{"compound": "SrSe(100) (Fm3̄m)/Tl₂O(0001) (R3̄m)", "method": "ML-r²SCAN+rVV10", "remark": "this method failed a lab check", "work of separation [J/m²]": 0.33}
{"compound": "Be₄AsTe₂I", "space_group": "P2/m", "method": "ML-DFT-HSE06", "predicted band gap [eV]": 2.16}